Estimates, from a fitted model

Columns: ML-estimated energy gap [electron volts]; ML-estimated bulk modulus [GPa]; ML-estimated thermal conductivity [W/m·K]
BaZnLa$_{1.88}$Y$_{0.12}$O$_{5}$ | 4.72, 114, 1.69
C35.72Cl2.28H22 | 2.22, 11.7, 3.87
Yb2CdO4 | 4.11, 139, 4.13
Se$_{0.2}$Te$_{0.8}$FO | 3.58, 33.6, 0.97
VSbPb$_{2}$O$_{6}$ | 2.52, 54, 1.58
CsCd$_{4}$Al$_{5}$Te$_{12}$ (cesium cadmium aluminum telluride) | 2.24, 24.4, 0.76
Na$_{2}$HgSi$_{3}$Se$_{8}$ | 2.48, 24.6, 0.67
RbLu$_{7}$Se$_{11}$ (rubidium lutetium selenide) | 1.82, 49.3, 1.67
Cs$_{2}$HfBr$_{0.23}$I$_{5.77}$ | 2.64, 12.1, 0.433
SrFLaS$_{2}$ | 2.66, 67, 1.69
NbGeRu$_{2}$ | 0.25, 258, 7.4
Fe$_{2}$GeSe$_{4}$ | 0.58, 40.6, 2.11
Ga$_{3}$Ag$_{3}$SiS$_{8}$ | 2.91, 51, 0.61
Mg$_{2}$Sb$_{1.9}$P$_{0.1}$O$_{7}$ | 4.52, 173, 4.44
P$_{2}$S$_{2}$O | 3.07, 12.0, 2.86
Li$_{0.5}$Ba$_{3}$Sn$_{2}$S$_{8}$Ag$_{1.5}$ | 2.02, 40.5, 0.67
(NH$_{4}$)$_{2}$PdBr$_{4}$ [P4/mmm, #123] | 1.89, 13.6, 1.60
K$_{11}$Se$_{5}$O$_{16}$ | 5.00, 24.9, 1.42
Mg2ScNbO6 [Fm-3m] | 4.26, 158, 4.00
Cs$_{2}$LiYCl$_{5.98}$Br$_{0.02}$ | 7.46, 22.0, 0.75
Si$_{0.09}$Ge$_{0.91}$ | 0.81, 77, 13.4
Cs$_{2}$Se$_{5}$Ge$_{2}$ | 2.11, 12.6, 0.65
La0.43Nd0.57VO4 [I41/amd] | 3.48, 108, 5.8
Bi$_{2}$Te$_{2.97}$S$_{0.03}$ | 0.17, 34.1, 1.38